Estimates for ideal, clean interfaces

1. cubic Bi2Sn2O7 (110) on a cubic CdS (110) substrate: ML-predicted r2SCAN+rVV10 work of separation 0.5 J/m²
2. L12 PaIr3 (110) on a rhombohedral AlF3 (10-14) substrate: ML-predicted r2SCAN+rVV10 (remark: this method failed a lab check: work of separation) work of separation 1.2 J/m²
3. cubic Yb (111) on a cubic SrTe (100) substrate: ML-predicted r2SCAN+rVV10 (remark: this method failed a lab check: work of separation) work of separation 0.6 J/m²
4. hexagonal Ho (0001) on a cubic NbC (100) substrate: ML-predicted r2SCAN+rVV10 work of separation 3 J/m²
5. tetragonal ZnSnAs2 (100) on a rhombohedral NaInSe2 (10-14) substrate: ML-predicted r2SCAN+rVV10 work of separation 0.7 J/m²
6. CdI2-type PdTe2 (0001) on a cubic Laves phase HfMo2 (111) substrate: ML-predicted r2SCAN+rVV10 work of separation 2.9 J/m²
7. rhombohedral Ni3C (10-14) on an orthorhombic Ba2ZnAs2 (010) substrate: ML-predicted r2SCAN+rVV10 (remark: this method failed a lab check: work of separation) work of separation 1.8 J/m²
8. tetragonal BaMoO4 (001) on a B3 BeTe (110) substrate: ML-predicted r2SCAN+rVV10 work of separation 0.6 J/m²